compound & method & remark & conduction band offset E_c(Nb0.5Y0.5O1.71N0.19) − E_c(GaN) [eV] \\
\hline
a-Nb0.5Y0.5O1.71N0.19 deposited on GaN & ML-r2SCAN with hybrid band edges & a learned potential made the glass; this method failed a lab check & 0.87 \\